At the ML-r2SCAN meta-GGA level, amorphous Ni52Y26Mg22 oxide (remark: a learned potential made the glass) shows a static relative permittivity of 14. According to ML-r2SCAN meta-GGA, amorphous Si60Zr40 oxide (remark: a learned potential made the glass) has a static relative permittivity of 8. According to ML-r2SCAN meta-GGA, Si–Ti–O–N glass (30.8 at.% Si, 4.2 at.% Ti, 55.3 at.% O and 9.8 at.% N) (remark: a learned potential made the glass) has a static relative permittivity of 5.3. According to ML-r2SCAN meta-GGA, Si–Al–Y–O glass (26.7 at.% Si, 5.2 at.% Al, 2.8 at.% Y and 65.3 at.% O) (remark: a learned potential made the glass) has a static relative permittivity of 5.0. At the ML-r2SCAN meta-GGA level, amorphous Sn52In39Na9 oxide (remark: a learned potential made the glass) shows a static relative permittivity of 15. At the ML-r2SCAN meta-GGA level, amorphous Ni68Ba32 oxide (remark: a learned potential made the glass) shows a static relative permittivity of 13. According to ML-r2SCAN meta-GGA, amorphous W53B41Hf6 oxynitride with 90% N (remark: a learned potential made the glass) has a static relative permittivity of 16. According to ML-r2SCAN meta-GGA, Ca–Si–O–N glass (27 at.% Ca, 19.5 at.% Si, 28.3 at.% O and 25.1 at.% N) (remark: a learned potential made the glass) has a static relative permittivity of 12. At the ML-r2SCAN meta-GGA level, amorphous Ge34Se54S12 (remark: a learned potential made the glass) shows a static relative permittivity of 8. At the ML-r2SCAN meta-GGA level, B–Te–Al–O glass (20.3 at.% B, 12 at.% Te, 5.3 at.% Al and 62.4 at.% O) (remark: a learned potential made the glass) shows a static relative permittivity of 8. According to ML-r2SCAN meta-GGA, Si–Al–O–N glass (32.6 at.% Si, 3.2 at.% Al, 52.6 at.% O and 11.6 at.% N) (remark: a learned potential made the glass) has a static relative permittivity of 4.8. At the ML-r2SCAN meta-GGA level, B–Ti–O glass (18.6 at.% B, 17.9 at.% Ti and 63.6 at.% O) (remark: a learned potential made the glass) shows a static relative permittivity of 12. At the ML-r2SCAN meta-GGA level, amorphous Hf71Ti17Sr12 oxide (remark: a learned potential made the glass) shows a static relative permittivity of 19. According to ML-r2SCAN meta-GGA, SiAsPS glass (atomic ratio Si:As:P:S = 46:19:24:11) (remark: a learned potential made the glass) has a static relative permittivity of 12. According to ML-r2SCAN meta-GGA, GaGeSbS glass (atomic ratio Ga:Ge:Sb:S = 13:13:22:52) (remark: a learned potential made the glass) has a static relative permittivity of 17. According to ML-r2SCAN meta-GGA, Si–Sr–K–O glass (25.7 at.% Si, 11.17 at.% Sr, 0.37 at.% K and 62.76 at.% O) (remark: a learned potential made the glass) has a static relative permittivity of 7.0.